Estimates from a network trained on simulations for real and hypothetical materials.

Within ML-r2SCAN and HSE06, SrZrNbNiTeO10 (space group P1) is found to have a static dielectric constant of 16.8.
trigonal K2CeCl6(10-10) (space group P-3m1) (from the bulk band edges) was studied in ML-HSE06, where its ionization potential equals 7.58 eV.
amorphous Sb18As11Ge11Se60 was studied in ML-r2SCAN+D3 (remark: a learned potential made the glass), where its predicted gap without tail states equals 1.70 eV.
SrFe$_2$Al$_{10}$ (space group #63) was studied in ML-r2SCAN, where its plasma frequency equals 2.04 eV.
Within ML-HSE06 + SOC, the interface of SiGe (50% Ge) with SiGe (56.25% Ge), pseudomorphic on GaAs(001) (remark: this method failed a lab check) is found to have an electron barrier from the first layer into the second of 0.06 eV.
Within an ML model of a dielectric-dependent hybrid + SOC, the interface of BaTiO$_3$ with BiAlO$_3$, pseudomorphic on BaTiO$_3$(001) (remark: this method failed a lab check) is found to have an electron barrier from the first layer into the second of -0.04 eV.
NSi$_5$ (space group #12) was studied in ML-r2SCAN, where its bulk modulus equals 106 GPa.
Within an ML model of a learned potential, amorphous Sb28Ge10Se62 is found to have a density of 4.81 g/cm³.
Within ML-r2SCAN+rVV10 with HSE06 band edges, C$_\text{Sb}$ in Ba$_{11}$Ca$_{11}$Ga$_2$Sb$_{18}$ (space group #45) (remark: further charges may be stable) is found to have a transition level above valence band (+1/0) of 0.19 eV.
Within ML-r2SCAN, HfNbSnC (space group #164) is found to have a bulk modulus of 157 GPa.
Within ML-r2SCAN with HSE06's shift, amorphous Ge90Si10 oxynitride with 14% N (remark: a learned potential made the glass; this method failed a lab check) is found to have a predicted Tauc gap of 4.14 eV.
Pa-3 PdAs2(111) on Imma Zn2SnO4(010) [spinel (110)] was studied in ML-r2SCAN+rVV10 (remark: this method failed a lab check), where its work of separation equals 1.92 J/m².